Estimated by a model fitted to DFT

[ML-r²SCAN+rVV10] Be(0001) [P63/mmc]/TiC(100) [Fm-3m] interface: work of separation = 2.6 J/m²
[ML-r²SCAN+rVV10] PtTe(0001) [R-3m]/CrB(111) [Cmcm] interface: work of separation = 1.3 J/m²
[ML-r²SCAN+rVV10] Al2O3(0001) [R-3c]/ZnPtF6(01-12) [R-3] interface: work of separation = 0.8 J/m²
[ML-r²SCAN+rVV10] MgB4(001) [Pnma]/MgGeAs2(110) [I-42d] interface: work of separation = 1.6 J/m²
[ML-r²SCAN+rVV10] CoGe(100) [C2/m]/Bi2Ti4O11(100) [C2/c] interface (remark: this method failed a lab check: work of separation): work of separation = 0.5 J/m²
[ML-r²SCAN+rVV10] Fm-3m SrS(100) on I-42m Cu2CdGeTe4(001): work of separation = 0.6 J/m²
[ML-r²SCAN+rVV10] P21/m Ir4Si5(001) on P63/mmc MoTe2(0001) (remark: this method failed a lab check: work of separation): work of separation = 1.2 J/m²
[ML-r²SCAN+rVV10] NaCl(100) [Fm-3m]/Al5C3N(0001) [P63/mmc] interface: work of separation = 0.3 J/m²
[ML-r²SCAN+rVV10] V3S(101) [I-42m]/BiVO4(110) [C2/c] interface (remark: this method failed a lab check: work of separation): work of separation = 2.4 J/m²
[ML-r²SCAN+rVV10] W5Si3-type W5Si3(101) with a Ga(010) overlayer (remark: this method has passed no lab check, and failed one on pairs that react): work of separation = 3 J/m²
[ML-r²SCAN+rVV10] SrPd2(111) [Fd-3m]/Ti4O5(001) [I4/m] interface: work of separation = 1.5 J/m²
[ML-r²SCAN+rVV10] Pnnm InS(010) on I-42d AgInSe2(110): work of separation = 0.6 J/m²
[ML-r²SCAN+rVV10] Fe3Si(110) [Fm-3m]/ScAs(100) [Fm-3m] interface: work of separation = 2.3 J/m²
[ML-r²SCAN+rVV10] Ag2F(10-10) [P-3m1]/Mo2N(101) [I41/amd] interface: work of separation = 2.9 J/m²
[ML-r²SCAN+rVV10] C2/m Al2O3(100) on P-3m1 HfS2(0001): work of separation = 0.3 J/m²
[ML-r²SCAN+rVV10] Fm-3m AgCl(100) on Pm-3m KNiF3(100): work of separation = 0.8 J/m²
[ML-r²SCAN+rVV10] TaB2(10-11) [P6/mmm]/NaRhO2(0001) [R-3m] interface (remark: this method failed a lab check: work of separation): work of separation = 0.9 J/m²
[ML-r²SCAN+rVV10] Pt(100) [Fm-3m]/BaWO4(001) [I41/a] interface (remark: this method failed a lab check: work of separation): work of separation = 0.8 J/m²
[ML-r²SCAN+rVV10] K2SO4(001) [Pnma]/CaMg2Bi2(10-11) [P-3m1] interface: work of separation = 0.4 J/m²
[ML-r²SCAN+rVV10] Li(100) [Im-3m]/Nb5Se4(110) [I4/m] interface: work of separation = 1.3 J/m²
[ML-r²SCAN+rVV10] Pt(111) [Fm-3m]/La2BiO2(101) [I4/mmm] interface: work of separation = 2.4 J/m²
[ML-r²SCAN+rVV10] Si3N4(10-10) [P31c]/AlAs(110) [F-43m] interface: work of separation = 2 J/m²
[ML-r²SCAN+rVV10] Cmcm BaZnOS(110) on P-3m1 SrMg2Sb2(10-11): work of separation = 1.2 J/m²
[ML-r²SCAN+rVV10] BaMoO4(112) [I41/a]/MgIn2S4(100) [Fd-3m] interface: work of separation = 0.5 J/m²